Learned estimates of DFT results for real and hypothetical materials (not first-principles results).

Sc2Al4Se9 (space group P4_2/m) by ML-r2SCAN and r2SCAN+rVV10 => low-frequency dielectric constant 11
Sr3Sb2Te2Se4 (space group R-3m) by ML-r2SCAN and r2SCAN+rVV10 => low-frequency dielectric constant 42
SrGe2O5 (space group C2/c) by ML-r2SCANh => low-frequency dielectric constant 12
Sr4Ca2Nb6O21 (space group P2_1) by ML-r²SCAN => low-frequency dielectric constant 67